Machine-learning estimates, not calculations

Crystal	Theory	Remark	Work of separation W$_{sep}$ [J/m2]
BaSnO$_{3}$ (100) grown on TlBr (110)	ML-estimated r2SCAN+rVV10	-	0.61
MoC (11-20) grown on MgBe$_{2}$N$_{2}$ (0001)	ML-estimated r2SCAN+rVV10	this method failed a lab check: work of separation	2.05
LaNi$_{2}$ (110) grown on Ti (0001)	ML-estimated r2SCAN+rVV10	-	3.73
Pt$_{2}$Ge (10-10) grown on cubic C (110)	ML-estimated r2SCAN+rVV10	this method failed a lab check: work of separation	3.79
LaCd (111) grown on HfSe$_{3}$ (001)	ML-estimated r2SCAN+rVV10	this method failed a lab check: work of separation	2.13
Rh(111) on Ta2B(101) (CuAl2 structure)	ML-estimated r2SCAN+rVV10	this method has passed no lab check, and failed one on pairs that react	5.53
Bi$_{4}$Se$_{3}$ (0001) grown on NbAu$_{2}$ (11-20)	ML-estimated r2SCAN+rVV10	-	1.35
P6/mmm YSi2(10-10) on P4132 Ta3Al2C(110)	ML-estimated r2SCAN+rVV10	-	3.33
ThRh$_{3}$ (100) grown on MgSb$_{2}$O$_{6}$ (100)	ML-estimated r2SCAN+rVV10	this method failed a lab check: work of separation	2.91
P-31m Ta2N(10-10) on Fd-3m LaRu2(111)	ML-estimated r2SCAN+rVV10	-	3.58
body-centered cubic W (110) grown on Cu$_{3}$NbS$_{4}$ (110)	ML-estimated r2SCAN+rVV10	this method failed a lab check: work of separation	1.96
Ag (110) grown on Co$_{2}$MnGe (110)	ML-estimated r2SCAN+rVV10	-	2.53
Pt$_{3}$Si (110) grown on ZrW$_{2}$ (111)	ML-estimated r2SCAN+rVV10	-	5.72
Fm-3m Pt(110) on Pm-3m TbHg(110)	ML-estimated r2SCAN+rVV10	-	4.48
hexagonal K3P(10-10)/hexagonal BaNiO3(10-10) junction	ML-estimated r2SCAN+rVV10	-	1.03
FeAl$_{3}$Si$_{2}$ (001) grown on Nb$_{3}$Sn (100)	ML-estimated r2SCAN+rVV10	-	3.58
RbTmO$_{2}$ (0001) grown on BiTaO$_{4}$ (010)	ML-estimated r2SCAN+rVV10	-	0.73
Fm-3m Rb2SnCl6(100) on Cmcm CsCuO(100)	ML-estimated r2SCAN+rVV10	-	0.45
P212121 BeO2H2(001) on C2/m SrBi2O4(100)	ML-estimated r2SCAN+rVV10	-	0.28
NbPd$_{3}$ (001) grown on YN (100)	ML-estimated r2SCAN+rVV10	this method failed a lab check: work of separation	2.17
Fm-3m Co2MnGa(100) on I4/mmm VNi3(001)	ML-estimated r2SCAN+rVV10	-	5.29
FeNi$_{3}$ (100) grown on NdSe (100)	ML-estimated r2SCAN+rVV10	-	2.47
Er$_{2}$O$_{2}$Se (0001) grown on trigonal Pr$_{2}$O$_{3}$ (0001)	ML-estimated r2SCAN+rVV10	-	2.7
Pm-3m NdHg(100) on Fm-3m Ca(110)	ML-estimated r2SCAN+rVV10	-	1.69
Re (10-10) grown on trigonal La$_{2}$O$_{3}$ (0001)	ML-estimated r2SCAN+rVV10	this method failed a lab check: work of separation	1.62
Hf (10-11) grown on InGaAs$_{2}$ (100) [zincblende (110)]	ML-estimated r2SCAN+rVV10	this method failed a lab check: work of separation	2.58
GeSb$_{2}$Te$_{4}$ (0001) grown on AlN (0001)A	ML-estimated r2SCAN+rVV10	-	0.34
SiO$_{2}$ (001) [P4$_{1}$2$_{1}$2] grown on IrF$_{3}$ (10-14)	ML-estimated r2SCAN+rVV10	-	2.54
Rh$_{2}$P (111) grown on cubic C (111)	ML-estimated r2SCAN+rVV10	this method failed a lab check: work of separation	3.94
Na (110) grown on SrTl (111)	ML-estimated r2SCAN+rVV10	-	0.86
interface between Ta (110) and rock salt-structured TaN (001)	ML-estimated r2SCAN+rVV10	this method has passed no lab check, and failed one on pairs that react	3.48
Fm-3m Ag(110) on Fm-3m TaN(100)	ML-estimated r2SCAN+rVV10	-	1.49